Estimated by a model fitted to DFT

1. TbHg(100)/CuGaS2(101): ML-r2SCAN+rVV10 (remark: this method failed a lab check: work of separation) W_sep 2.9 J m-2
2. NiSb(0001)/Ti3InN(111): ML-r2SCAN+rVV10 W_sep 3.7 J m-2
3. RbSmSe2(10-14)/GaSb(110): ML-r2SCAN+rVV10 W_sep 0.4 J m-2
4. Pm-3m HoHg(110) on Pm-3m HoMg(100): ML-r2SCAN+rVV10 W_sep 2.1 J m-2
5. NbGe2(10-11)/FePt(001): ML-r2SCAN+rVV10 W_sep 4.1 J m-2
6. MoP(0001)/YbHg(111): ML-r2SCAN+rVV10 W_sep 2.9 J m-2
7. BaAg2(011)/tetragonal HfO2(001): ML-r2SCAN+rVV10 (remark: this method failed a lab check: work of separation) W_sep 0.9 J m-2
8. Pt2B(10-10)/CoGa(110): ML-r2SCAN+rVV10 W_sep 3.3 J m-2
9. P6222 NbSi2(10-11) on P6/mmm YGa2(11-20): ML-r2SCAN+rVV10 W_sep 2.5 J m-2
10. interface between Zn(0001) and ζ-Fe2N-type Mo2C(101): ML-r2SCAN+rVV10 (remark: this method has passed no lab check, and failed one on pairs that react) W_sep 2.7 J m-2
11. LaH2(111)/Ho(0001): ML-r2SCAN+rVV10 W_sep 1.8 J m-2
12. Nd(0001)/Ta5Si3(110): ML-r2SCAN+rVV10 W_sep 3.2 J m-2
13. MnAs(10-10)/Bi4Se3(0001): ML-r2SCAN+rVV10 W_sep 0.5 J m-2
14. Ba3SnO(110)/NbGa3(112): ML-r2SCAN+rVV10 W_sep 1.1 J m-2
15. Cmce BaSiN2(010) on P21/c Pb2O3(100): ML-r2SCAN+rVV10 W_sep 0.9 J m-2
16. Sb(0001) on MoN(10−11) (δ-MoN structure): ML-r2SCAN+rVV10 (remark: this method has passed no lab check, and failed one on pairs that react) W_sep 1.6 J m-2